These calculated values have been blurred a little, so none is exact.

Turning to Pbcn CaNb2O6(100) on R-3m Ba3As2O8(0001), the approximate r2SCAN+rVV10 work of separation amounts to 1.35 J/m².
System: orthorhombic YF3(010) deposited on cubic ZnS(110); functional: approximate r2SCAN+rVV10; work of separation: about 0.3 J/m².
For a system consisting of tetragonal SnF4(001) deposited on cubic BN(100), the approximate r2SCAN+rVV10 work of separation is 1.81 J/m².
For cubic Mo(110) deposited on cubic Gd2O3(110) (remark: this method failed a lab check: work of separation), we find the approximate r2SCAN+rVV10 work of separation to be 1.23 J/m².
Approximate r2SCAN+rVV10 work of separation for P63/mmc Hf(10-11) on P-3m1 Ta2C(01-11): 5.27 J/m².
Note that the approximate r2SCAN+rVV10 work of separation for hexagonal Zn(0001) deposited on orthorhombic Sr3GeO(010) (remark: this method failed a lab check: work of separation) is about 0.7 J/m².
Note on P63mc CdS(10-10) on Pnma SrY2O4(100): work of separation with approximate r2SCAN+rVV10 is about 0.18 J/m².
Modelling orthorhombic Pd7Se4(010) deposited on tetragonal TeO2(100) (remark: this method failed a lab check: work of separation) with approximate r2SCAN+rVV10, one finds that the work of separation is 0.7 J/m².
If you need the work of separation for P63mc KSnAs(10-10) on I4/mmm Ca4As2O(101), approximate r2SCAN+rVV10 gives about 0.48 J/m².
If approximate r2SCAN+rVV10 is used for MgO(110) with a Ti(0001) overlayer (remark: this method failed a lab check: a work of adhesion's change between two substrates), the resulting work of separation is about 2.5 J/m².
In the case of Pm-3m CuAu3(111) on Pm-3m YPt3(111), the work of separation from approximate r2SCAN+rVV10 is about 3.6 J/m².
Evaluating the work of separation for hexagonal AlB2(0001) deposited on hexagonal Ru(0001) with approximate r2SCAN+rVV10 gives about 4.96 J/m².
Evaluating the work of separation for F-43m AlP(110) on P3121 GeO2(10-10) with approximate r2SCAN+rVV10 gives 1.9 J/m².
Estimated work of separation for monoclinic HfZrO4(001) [ferroelectric hafnia (100)] deposited on orthorhombic Ag2BaSnS4(001) (approximate r2SCAN+rVV10): about 0.68 J/m².
Result for cubic TbMg(100) deposited on monoclinic La2Si2O7(011) (remark: this method failed a lab check: work of separation), approximate r2SCAN+rVV10 level, work of separation: about 1.2 J/m².
Approximate r2SCAN+rVV10 puts the work of separation for cubic GaN(110) deposited on orthorhombic Rb2P3(001) at about 0.6 J/m².
Entry for monoclinic MoO2(010) deposited on cubic SrZrO3(100) (remark: this method failed a lab check: work of separation): approximate r2SCAN+rVV10 work of separation = about 0.97 J/m².
The entry for C2/c BiO2(100) on C2/c Y2MoO6(100) records the approximate r2SCAN+rVV10 work of separation as 0.43 J/m².
